Properties predicted by machine learning for materials that may not exist (not simulated directly).

Calculations on the Sr3VSb3(010) surface [P2_1/c, no. 14] with ML-DFT-r2SCAN yield a surface formation energy of 0.57 J m-2.

Calculations on a neutral Ge vacancy (VGe) in YCu2Ge2 [I4/mmm, no. 139] (Ge-rich conditions) with ML-DFT-r2SCAN yield an E_form of 2.01 eV.

With ML-DFT-r2SCAN, we obtain for amorphous Mo97Mg3 oxynitride with 45% N (remark: a learned potential made the glass) a static dielectric constant of 21.7.

With ML-r²SCAN+U, we obtain for PbNi(SO4)2 [Cc, no. 9] a B0 of 63 GPa.

With ML-r²SCAN+rVV10, quasi-harmonic to first order, we obtain for La3AlP4 [P-1, no. 2] an average linear CTE at 300 K (r2SCAN) of 9.1 ppm/°C.

With ML-DFT-r2SCAN, we obtain for Ba3AgIO7 [Pca21] a mh* of 2.14 mₑ.

Calculations on the Mo3Cr3C(211) surface [Fd-3m, no. 227] with ML-RPBE yield an E_ads(N) from RPBE of -2.14 eV.

With ML-r²SCAN+rVV10, we obtain for a bilayer of NbRuS4 (remark: this method failed a lab check) an ideal work of separation of 0.373 J m-2.